Surrogate-model predictions

[ML-estimated r2SCAN+rVV10] Fm-3m TiN(100) on P6/mmm YbSi2(10-11): work of separation = 1.2 J m-2
[ML-estimated r2SCAN+rVV10] TaN(10-10) [P-62m] on NdB6(111) [Pm-3m]: work of separation = 3.3 J m-2
[ML-estimated r2SCAN+rVV10] Ca2Si(001) [Pnma] on CaGeN2(110) [I-42d]: work of separation = 1.4 J m-2
[ML-estimated r2SCAN+rVV10] NbC(100) [Fm-3m] on AlInN2(110) [Pmc21] [wurtzite (10-10)] (remark: this method failed a lab check: work of separation): work of separation = 1.6 J m-2
[ML-estimated r2SCAN+rVV10] TaB(010) [Cmcm] on CdZnTe2(100) [P-4m2] [zincblende (110)] (remark: this method failed a lab check: work of separation): work of separation = 2.3 J m-2
[ML-estimated r2SCAN+rVV10] Tl(0001) on top of OsO2(101) (remark: this method has passed no lab check, and failed one on pairs that react): work of separation = 1.1 J m-2
[ML-estimated r2SCAN+rVV10] Pna21 ZnSiN2(100) on Pmn21 Cu2HgSiS4(010): work of separation = 1 J m-2
[ML-estimated r2SCAN+rVV10] Pd2B(010) [Pnnm] on C(100) [Fd-3m] (remark: this method failed a lab check: work of separation): work of separation = 4.3 J m-2